# Neural-network predictions

With ML-r2SCAN, we obtain for O6 Ru1 Sr2 Ti1 (I4/m) a plasma frequency ω_p of 2.46 eV.

Calculations on Cu1 Pd1 V3 (I4mm) with ML-r2SCAN yield a plasma frequency ω_p of 3.03 eV.

With ML-r2SCAN, we obtain for Cr3 Cu5 Mn3 Pd2 Ru1 (Cm) a plasma frequency ω_p of 2.61 eV.

Calculations on Ca1 Sr1 Zn1 (I4mm) with ML-r2SCAN yield a plasma frequency ω_p of 4.26 eV.

With ML-r2SCAN, we obtain for In5 La1 Rh2 (Immm) a plasma frequency ω_p of 4.28 eV.

Calculations on Ni2 O5 Zn1 (C2/m) with ML-r2SCAN+U yield a plasma frequency ω_p of 1.71 eV.

With ML-r2SCAN, we obtain for Ag1 Au4 Ba4 Ni3 (C2/m) a plasma frequency ω_p of 2.48 eV.

Calculations on In3NiSn (P21/m) with ML-r2SCAN yield a plasma frequency ω_p of 5.31 eV.

With ML-r2SCAN, we obtain for Hf1 Y15 (P-6m2) a plasma frequency ω_p of 1.82 eV.

Calculations on B5 Cr1 K2 Na3 Zr2 (P4/mmm) with ML-r2SCAN yield a plasma frequency ω_p of 2.65 eV.

With ML-r2SCAN, from the Fermi surface, we obtain for Ir2 Pr1 W2 (P4/nmm) a ⟨ω_p⟩ of 3.83 eV.

With ML-r2SCAN, we obtain for Al1 Au1 La2 (P4/mmm) a plasma frequency ω_p of 3.94 eV.

With ML-r2SCAN, we obtain for Al6 Sc2 Zr1 (Fmmm) a plasma frequency ω_p of 4.14 eV.

Calculations on Fe6 Ge6 Zr1 (P6/mmm) with ML-r2SCAN yield a plasma frequency ω_p of 1.51 eV.

Calculations on Pu5U4Fe3CoPb4 (P2/m) with ML-r2SCAN yield a plasma frequency ω_p of 1.56 eV.

Calculations on N9 Ra2 Zr6 (Ccce) with ML-r2SCAN yield a plasma frequency ω_p of 1.98 eV.